crystal & space group & functional & valence-band hole effective mass [mₑ] \\
\hline
Y$_6$O$_8$Se & R$\bar{3}$ & ML-r2SCAN meta-GGA & 2.5 \\
Ag$_2$TiS$_3$ & P31m & ML-r2SCAN+rVV10 & 0.8 \\
BaMgSiSe$_4$ & P2$_1$/m & ML-r2SCAN+rVV10 & 0.8 \\
Ca$_7$IrN$_6$ & Ibam & ML-r2SCAN meta-GGA & 4 \\
C$_{14}$H$_{18}$Ge$_2$S$_6$ & P$\bar{1}$ & ML-r2SCAN+rVV10 & 4 \\
C$_9$H$_6$IAs & P2$_1$/c & ML-r2SCAN+rVV10 & 5 \\
Ba$_4$Ra$_2$Nb$_3$Cr$_3$O$_{18}$ & P$\bar{4}$m2 & ML-r2SCAN+U & 5 \\
SrCa$_2$Sm$_4$Ta$_2$O$_{14}$ & P4/m & ML-r2SCAN meta-GGA & 4 \\
KNp$_2$O$_6$ & Fd$\bar{3}$m & ML-r2SCAN meta-GGA & 13 \\
Ba$_5$OSe$_4$ & P$\bar{3}$ & ML-r2SCAN+rVV10 & 1.7 \\
C$_{13}$H$_{15}$InTe$_2$ & P$\bar{1}$ & ML-r2SCAN+rVV10 & 3.2 \\
Rb$_2$Tl$_3$UO$_6$ & C2/m & ML-r2SCAN meta-GGA & 1.2 \\